Estimated by a model fitted to DFT

* α-BaCu2Se2(100) covered by trigonal La2O2S(0001): ML-estimated r2SCAN+rVV10 work of separation 1.12 J/m2
* trigonal GeO2(10-10) covered by orthorhombic Ge2ON2(110): ML-estimated r2SCAN+rVV10 work of separation 3.43 J/m2
* cubic ZrN(100) covered by CsCl-type HoRh(111): ML-estimated r2SCAN+rVV10 work of separation 2.66 J/m2
* orthorhombic Mo2C(111) covered by hexagonal Co(10-11): ML-estimated r2SCAN+rVV10 work of separation 3.85 J/m2
* Au(001) coating on SiC(11−20) (4H structure): ML-estimated r2SCAN+rVV10 (remark: this method failed its lab check) work of separation 2.33 J/m2
* CoAl(110) coating on WO3(−101) (monoclinic tungsten trioxide structure): ML-estimated r2SCAN+rVV10 (remark: this method failed a lab check: a work of adhesion's change between two substrates) work of separation 1.13 J/m2
* hexagonal La(0001) covered by orthorhombic Zr3AlN(001): ML-estimated r2SCAN+rVV10 work of separation 2.28 J/m2
* R-3c LaCuO3(11-20) on F-43m SiGe(110): ML-estimated r2SCAN+rVV10 (remark: this method failed a lab check: work of separation) work of separation 3.64 J/m2
* face-centered cubic Au(111) covered by tetragonal Ti2N(111): ML-estimated r2SCAN+rVV10 work of separation 3.45 J/m2
* Fm-3m Pt(110) on R-3m KYS2(10-14): ML-estimated r2SCAN+rVV10 (remark: this method failed a lab check: work of separation) work of separation 2.07 J/m2
* trigonal GaPO4(10-10) covered by monoclinic CoGe(100): ML-estimated r2SCAN+rVV10 (remark: this method failed a lab check: work of separation) work of separation 0.95 J/m2
* P63/mmc PtSb(10-10) on P41212 Ti5Si4(001): ML-estimated r2SCAN+rVV10 work of separation 2.73 J/m2
* P6/mmm TaB2(10-12) on I4/mmm TiAl3(001): ML-estimated r2SCAN+rVV10 work of separation 3.82 J/m2
* orthorhombic CaCl2(110) covered by orthorhombic ThS2(100): ML-estimated r2SCAN+rVV10 work of separation 0.75 J/m2
* Pm-3m ThRh3(100) on P-4m2 Si3Ge(110) [diamond structure (100)]: ML-estimated r2SCAN+rVV10 (remark: this method failed a lab check: work of separation) work of separation 4.87 J/m2
* rhombohedral AlF3(10-14) covered by inverse perovskite Ti3InN(110): ML-estimated r2SCAN+rVV10 (remark: this method failed a lab check: work of separation) work of separation 1.26 J/m2
* cubic AgCl(100) covered by rutile-type IrO2(110): ML-estimated r2SCAN+rVV10 (remark: this method failed a lab check: work of separation) work of separation 1.2 J/m2
* orthorhombic Pd2B(110) covered by Fe2P-type Pd2Si(10-10): ML-estimated r2SCAN+rVV10 work of separation 2.93 J/m2
* cubic TiC(100) covered by orthorhombic YGe(001): ML-estimated r2SCAN+rVV10 work of separation 1.73 J/m2
* face-centered cubic Pt(111) covered by cubic Laves phase ZrW2(100): ML-estimated r2SCAN+rVV10 work of separation 6.33 J/m2
* tetragonal NbPd3(112) covered by face-centered cubic Rh(111): ML-estimated r2SCAN+rVV10 work of separation 5.02 J/m2
* cubic Cu3VS4(110) covered by rhombohedral RbTmO2(10-14): ML-estimated r2SCAN+rVV10 work of separation 1.01 J/m2
* orthorhombic ZrGe2(010) covered by orthorhombic Ir2Si(100): ML-estimated r2SCAN+rVV10 work of separation 4.6 J/m2
* bct In(001) covered by tetragonal TiAl(110): ML-estimated r2SCAN+rVV10 work of separation 1.98 J/m2
* orthorhombic ScSi(010) covered by hexagonal Ti(10-10): ML-estimated r2SCAN+rVV10 work of separation 2.96 J/m2
* full-Heusler Co2FeAl(111) covered by TiSi2(001) (Fddd): ML-estimated r2SCAN+rVV10 work of separation 4.43 J/m2
* tetragonal BaTiO3(100) covered by cubic ScS(100): ML-estimated r2SCAN+rVV10 (remark: this method failed a lab check: work of separation) work of separation 1.49 J/m2
* CsCl-type YAg(111) covered by face-centered cubic Ni(110): ML-estimated r2SCAN+rVV10 work of separation 3.24 J/m2
* Cmcm CaSO4(001) on F-43m BeS(111)B: ML-estimated r2SCAN+rVV10 work of separation 0.6 J/m2
* I-4 Zr3Te(110) on Fm-3m NaBr(100): ML-estimated r2SCAN+rVV10 (remark: this method failed a lab check: work of separation) work of separation 0.63 J/m2
* γ-Li3PO4(100) covered by tetragonal Hf3Si2(111): ML-estimated r2SCAN+rVV10 (remark: this method failed a lab check: work of separation) work of separation 0.83 J/m2
* cubic ZrRu(110) covered by hexagonal Ru2B3(10-11): ML-estimated r2SCAN+rVV10 work of separation 5.08 J/m2